rhombohedral Ru$_9$Si(10$\bar{1}$1) surface (R$\bar{3}$m)
functional: ML-r²SCAN
surface energy σ: 2.75 J/m²

tetragonal Bi$_4$Pb$_3$Pd$_3$(111) surface (P4/m)
functional: ML-r²SCAN
surface energy σ: 0.50 J/m²

cubic Co$_3$O$_{11}$Sc$_3$(110) surface (Pn$\bar{3}$)
functional: ML-r²SCAN
surface energy σ: 1.27 J/m²

tetragonal C$_4$KN$_{14}$Na$_9$(101) surface (P4/mmm)
functional: ML-r²SCAN
surface energy σ: 0.48 J/m²

orthorhombic GaScSnZn(001) surface (Pmmm)
functional: ML-r²SCAN
surface energy σ: 0.85 J/m²

LaPd2Zn2 (P4/nmm), (001) surface
functional: ML-r²SCAN
surface energy σ: 1.18 J/m²

orthorhombic RhSV$_3$(100) surface (Cmcm)
functional: ML-r2SCAN+rVV10
surface energy σ: 2.13 J/m²

FeCo2Al4 (R3m), (11-23) surface
functional: ML-r²SCAN
surface energy σ: 2.00 J/m²

tetragonal Pt$_5$SeY$_3$(001) surface (P4/nmm)
functional: ML-r²SCAN
surface energy σ: 0.16 J/m²

orthorhombic N$_7$Ti$_8$(012) surface (Fmmm)
functional: ML-r²SCAN
surface energy σ: 1.73 J/m²

monoclinic Bi$_6$SSe$_2$(11$\bar{3}$) surface (P2$_1$/c)
functional: ML-r²SCAN
surface energy σ: 0.25 J/m²

LaSc2Al10Ni2 (P21/c), (100) surface
functional: ML-r²SCAN
surface energy σ: 1.32 J/m²